These calculated values have been blurred a little, so none is exact.

What does approximate r²SCAN+rVV10 with HSE06 band edges give for the conduction band offset E_c(GeO2) − E_c(La2Si2O7) of tetragonal GeO2 (101) on a La2Si2O7 (001) substrate? -3.18 eV.
Approximate r²SCAN+rVV10 with HSE06 band edges puts the conduction band offset E_c(LaGaO3) − E_c(Dy2O3) for LaGaO3 (001) on a Dy2O3 (110) substrate (remark: 4f levels left out) at -0.19 eV.
At the approximate r²SCAN+rVV10 with HSE06 band edges level, the conduction band offset E_c(CaMg2N2) − E_c(ZrGeO4) for CaMg2N2 (0001) on a ZrGeO4 (112) substrate is about -0.45 eV.
According to approximate r²SCAN+rVV10 with HSE06 band edges, the conduction band offset E_c(Ca2Ge) − E_c(ZrSe2) for Ca2Ge (100) on a ZrSe2 (0001) substrate equals about 0.45 eV.
The conduction band offset E_c(Ba2BiSbO6) − E_c(LaOF) that approximate r²SCAN+rVV10 with HSE06 band edges assigns to Ba2BiSbO6 (10-14) on a LaOF (100) substrate is about -2.38 eV.
[approximate r²SCAN+rVV10 with HSE06 band edges] The conduction band offset E_c(TlBiTe2) − E_c(K2PdCl6) for TlBiTe2 (10-14) on a K2PdCl6 (110) substrate is 0.20 eV.
For Pnnm FeP2(101) on I41/a BaMoO4(001), approximate r²SCAN+rVV10 with HSE06 band edges gives the conduction band offset E_c(FeP2) − E_c(BaMoO4) as -0.64 eV.
Q: What is the approximate r²SCAN+rVV10 with HSE06 band edges conduction band offset E_c(Ba2MgWO6) − E_c(ZrO2) for Ba2MgWO6 (100) on a tetragonal ZrO2 (001) substrate? A: about -0.41 eV.
Question: For I41/a SrZnF4(101) on I-42d CuGaSe2(101), what is the conduction band offset E_c(SrZnF4) − E_c(CuGaSe2) in approximate r²SCAN+rVV10 with HSE06 band edges? Answer: about 1.73 eV.
Note that the approximate r²SCAN+rVV10 with HSE06 band edges conduction band offset E_c(CaMnO3) − E_c(HfO2) for Pnma CaMnO3(100) on Fm-3m HfO2(110) is about -3.8 eV.
Within approximate r²SCAN+rVV10 with HSE06 band edges, the conduction band offset E_c(Sb2TeSe2) − E_c(Ba2SnO4) for Sb2TeSe2 (0001) on a Ba2SnO4 (001) substrate comes to about -2.85 eV.
Going by approximate r²SCAN+rVV10 with HSE06 band edges, the conduction band offset E_c(BaTiF6) − E_c(CdS) for BaTiF6 (01-12) on a cubic CdS (110) substrate should be about 1.09 eV.
In this work, the conduction band offset E_c(ZnO) − E_c(RbLuO2) for ZnO (0001)A on a RbLuO2 (0001) substrate at the approximate r²SCAN+rVV10 with HSE06 band edges level is about -4.1 eV.
For PdS2 (001) on a BaSnO3 (110) substrate, the approximate r²SCAN+rVV10 with HSE06 band edges conduction band offset E_c(PdS2) − E_c(BaSnO3) is 1.11 eV.
With the approximate r²SCAN+rVV10 with HSE06 band edges functional, the conduction band offset E_c(MnTe) − E_c(CdSe) for P63/mmc MnTe(11-20) on P63mc CdSe(10-10) works out to about 0.23 eV.
The approximate r²SCAN+rVV10 with HSE06 band edges data give the conduction band offset E_c(RbHoS2) − E_c(BaTe2) for RbHoS2 (0001) on a BaTe2 (112) substrate (remark: 4f levels left out) as 2.5 eV.
